Neural-network predictions (not simulated directly)

[ML-DFT-r2SCAN] Tl2GeTe3O12(010) surface in Pc: VBM depth below vacuum = 6.71 eV
[ML-r2SCAN+rVV10] CdGa2GeN4(102) surface in I-42m: VBM depth below vacuum = 5.60 eV
[ML-r2SCAN+rVV10] Sr2YW2O8(AsO4) in I41/a, (001) surface: VBM depth below vacuum = 7.46 eV
[ML-DFT-r2SCAN] LiBa3SiTe4Br3(10-10) surface in P6_3: VBM depth below vacuum = 4.82 eV
[ML-DFT-r2SCAN] SrSn2N2(01-15) surface in R-3m: VBM depth below vacuum = 3.59 eV
[ML-r2SCAN+rVV10] SiSeS(100) surface in Ima2: VBM depth below vacuum = 6.11 eV
[ML-r2SCAN+U] YInAl2O6 in Pmn21, (101) surface: VBM depth below vacuum = 6.47 eV
[ML-DFT-r2SCAN] SrWO4(10-1) surface in P2/c: VBM depth below vacuum = 7.21 eV
[ML-DFT-r2SCAN] Ba2MnO4(001) surface in I4/mmm: VBM depth below vacuum = 3.00 eV
[ML-r2SCAN+rVV10] Bi14O20(SeO4) in P1, (011)-oriented surface: VBM depth below vacuum = 5.49 eV
[ML-DFT-r2SCAN] HfCr8Sn17Se16S32 in P-1, (10-2) surface: VBM depth below vacuum = 5.67 eV
[ML-DFT-r2SCAN] YGd3V4O16(112) surface in P-4m2: VBM depth below vacuum = 7.19 eV
[ML-DFT-r2SCAN] LaMgAlS4 in Imma, (001) surface: VBM depth below vacuum = 5.97 eV
[ML-DFT-r2SCAN] TlCrGeSeS3(001) surface in R-3: VBM depth below vacuum = 5.04 eV
[ML-r2SCAN+rVV10] Sr3Sn3TeS4O(010) surface in P1: VBM depth below vacuum = 4.38 eV
[ML-DFT-r2SCAN] GeS(100) surface in Fm-3m: VBM depth below vacuum = 4.36 eV
[ML-r2SCAN+rVV10] Rb2CoSe2(11-23) surface in R-3m: VBM depth below vacuum = 3.31 eV
[ML-r2SCAN+rVV10] MgMo3S4 in P-1, (001) surface: VBM depth below vacuum = 4.95 eV
[ML-r2SCAN+U] KY2MnO5(411) surface in Immm: VBM depth below vacuum = 3.92 eV
[ML-r2SCAN+rVV10] Hg2Cd2TeS3(101) surface in C2: VBM depth below vacuum = 5.80 eV
[ML-DFT-r2SCAN] BaNbGa2I9(11-23) surface in R-3m: VBM depth below vacuum = 5.66 eV
[ML-r2SCAN+rVV10] Cd4Te3S in P-4m2, (110) surface: VBM depth below vacuum = 5.71 eV
[ML-DFT-r2SCAN] ordered ZnI1.5Br1.5(001) surface in C2: VBM depth below vacuum = 6.48 eV
[ML-DFT-r2SCAN] Ag2InBTe4(121) surface in I-4: VBM depth below vacuum = 5.22 eV
[ML-DFT-r2SCAN] ordered Ge0.875Si0.125O2(013) surface in Fmmm: VBM depth below vacuum = 8.01 eV
[ML-DFT-r2SCAN] Li2Mo2Se3(110) surface in P-1: VBM depth below vacuum = 4.21 eV
[ML-DFT-r2SCAN] Li2Th(AsO4)2 in P21/c, (11-2) surface: VBM depth below vacuum = 7.16 eV
[ML-DFT-r2SCAN] Zn2HfO4 in Imma, (110) surface: VBM depth below vacuum = 5.88 eV
[ML-r2SCAN+rVV10] Mg2In4Te7(001) surface in C2: VBM depth below vacuum = 5.26 eV
[ML-r2SCAN+rVV10] Cs2NaScF6(111) surface in Fm-3m: VBM depth below vacuum = 6.64 eV
[ML-DFT-r2SCAN] aluminate sodalite Ca4Al6WO16(110) surface in I-43m: VBM depth below vacuum = 5.37 eV
[ML-r2SCAN+rVV10] CdBeTe2(100) surface in I-42d: VBM depth below vacuum = 5.58 eV